{"compound": "Ca2AuAs", "space_group": "#225", "method": "ML-r2SCAN+rVV10", "vibrational free energy (1000 K) [meV/atom]": -496}
{"compound": "Sm9AsRh2Se6", "space_group": "#156", "method": "ML-r2SCAN+rVV10", "mean sound speed [km/s]": 2.5}
{"compound": "Ru12Zn3Sn", "space_group": "#123", "method": "ML-r2SCAN", "size of the spin polarisation at Fermi level [%]": 4}
{"compound": "Hf2Sc6Zn3Ni12Ru9Pt4", "space_group": "#123", "method": "ML-r2SCAN", "interband ε2 (2 eV)": 26}
{"compound": "CuMo2O5", "space_group": "#15", "method": "ML-r2SCAN+rVV10", "remark": "probably metallic, and in good metals electrons carry most of the heat", "minimum lattice thermal conductivity [W/(m K)]": 1.4}
{"compound": "BeCdSn2As4", "space_group": "#82", "system": "Cu_Cd", "method": "ML-r2SCAN+rVV10 with HSE06 band edges", "remark": "further charges may be stable", "transition level below conduction band (0/-1) [eV]": 0.8}
{"compound": "NdMg2Mn3Ni13Sn3", "space_group": "P2/m", "method": "ML-r2SCAN", "elastic constant (C66) [GPa]": 75}
{"compound": "As2SeS2", "space_group": "#160", "method": "ML-r2SCAN+rVV10", "zero point energy [meV/atom]": 30}
{"compound": "Sc3Rh2In", "space_group": "#123", "method": "ML-r2SCAN", "reflectance (550 nm) [%]": 45}
{"compound": "LaCuPO", "space_group": "#129", "method": "ML-r2SCAN", "interband ε2 (5 eV)": 5.8}
{"compound": "Zr3Fe2Au3", "space_group": "#189", "method": "ML-r2SCAN", "spin polarisation at Fermi level [%]": -11}
{"compound": "Sr2ScIr4Ge3", "space_group": "P-4m2", "method": "ML-r2SCAN", "permittivity at 633 nm (ε2)": 15}